TiAl(101)/Ga2O3(11−20) (corundum type) / ML-r2SCAN+rVV10 with HSE06 band edges / electron injection barrier: 0.2 eV
Ta(110)/rutile-structured ZnF2(100) / ML-r2SCAN+rVV10 with HSE06 band edges / electron injection barrier: 1.3 eV
Sb(0001)/olivine-structured BeAl2O4(100) / ML-r2SCAN+rVV10 with HSE06 band edges / electron injection barrier: 5.4 eV
Sb(0001)/rock salt-structured BaO(110) / ML-r2SCAN+rVV10 with HSE06 band edges / electron injection barrier: 0.9 eV
Co(0001) on Ta2O5(111) (B-type pentoxide structure) / ML-r2SCAN+rVV10 with HSE06 band edges / electron injection barrier: 1.1 eV
Sb(0001)/cubic perovskite-structured KTaO3(110) / ML-r2SCAN+rVV10 with HSE06 band edges / electron injection barrier: -0.1 eV
Re(0001)/litharge-structured SnO(001) / ML-r2SCAN+rVV10 with HSE06 band edges / electron injection barrier: -0.2 eV
Nb(110) on BaO-ended BaTiO3(001) (cubic perovskite structure) / ML-r2SCAN+rVV10 with HSE06 band edges / electron injection barrier: -0.1 eV
Cr(110)/rock salt-structured KCl(001) / ML-r2SCAN+rVV10 with HSE06 band edges / electron injection barrier: 1.8 eV
Ir(001)/Sn-ended orthorhombic perovskite-structured SrSnO3(010) / ML-r2SCAN+rVV10 with HSE06 band edges / electron injection barrier: 1.4 eV
Hf(0001)/SiO2(111) (α-cristobalite type) / ML-r2SCAN+rVV10 with HSE06 band edges / electron injection barrier: 3.7 eV
Pd(001)/baryte-structured BaSO4(100) / ML-r2SCAN+rVV10 with HSE06 band edges / electron injection barrier: 3.9 eV
Ru(0001) on ZrO2-ended BaZrO3(001) (cubic perovskite structure) / ML-r2SCAN+rVV10 with HSE06 band edges / electron injection barrier: 1.8 eV
Ir(111) on Ga2O3(010) (β-gallia structure) / ML-r2SCAN+rVV10 with HSE06 band edges / electron injection barrier: 1.4 eV
TiN(001)/scheelite-structured PbWO4(101) / ML-r2SCAN+rVV10 with HSE06 band edges / electron injection barrier: 0.8 eV
CuZn(110) on NaF(001) (rock salt structure) / ML-r2SCAN+rVV10 with HSE06 band edges / electron injection barrier: 4.1 eV
Cu(111) on SnO2(110) (rutile structure) / ML-r2SCAN+rVV10 with HSE06 band edges / electron injection barrier: -0.1 eV
CuPd(110)/In2O3(0001) (corundum type) / ML-r2SCAN+rVV10 with HSE06 band edges / electron injection barrier: 0.2 eV
K(110) on LaInO3(100) (orthorhombic perovskite structure) / ML-r2SCAN+rVV10 with HSE06 band edges / electron injection barrier: 0.7 eV
Pt(001)/rock salt-structured KCl(110) / ML-r2SCAN+rVV10 with HSE06 band edges / electron injection barrier: 3.2 eV
Pd(111)/antifluorite-structured Li2O(111) / ML-r2SCAN+rVV10 with HSE06 band edges / electron injection barrier: 5.2 eV
Ag(001) on Si-ended La2SiO5(010) (X1 oxyorthosilicate structure) / ML-r2SCAN+rVV10 with HSE06 band edges / electron injection barrier: 2.3 eV
Fe(110)/olivine-structured BeAl2O4(100) / ML-r2SCAN+rVV10 with HSE06 band edges / electron injection barrier: 4.7 eV
CoAl(110) on LiNbO3(11−20) (lithium niobate structure) / ML-r2SCAN+rVV10 with HSE06 band edges / electron injection barrier: 0.9 eV
CuAu(101) on Sn-ended SrSnO3(010) (orthorhombic perovskite structure) / ML-r2SCAN+rVV10 with HSE06 band edges / electron injection barrier: 1.2 eV
W(110)/rutile-structured MgF2(110) / ML-r2SCAN+rVV10 with HSE06 band edges / electron injection barrier: 2.9 eV
Bi(0001)/rock salt-structured NaCl(001) / ML-r2SCAN+rVV10 with HSE06 band edges / electron injection barrier: 3.2 eV
Pb(001)/zircon-structured HfSiO4(101) / ML-r2SCAN+rVV10 with HSE06 band edges / electron injection barrier: 3.6 eV
Y(0001)/Si3N4(10−10) (α-silicon nitride type) / ML-r2SCAN+rVV10 with HSE06 band edges / electron injection barrier: 3.3 eV
Tl(0001)/matlockite-structured LaOBr(001) / ML-r2SCAN+rVV10 with HSE06 band edges / electron injection barrier: 1.0 eV
Rh(001)/orthorhombic perovskite-structured CaZrO3(001) / ML-r2SCAN+rVV10 with HSE06 band edges / electron injection barrier: 2.3 eV
Mo(110)/fluorite-structured SrF2(111) / ML-r2SCAN+rVV10 with HSE06 band edges / electron injection barrier: 2.9 eV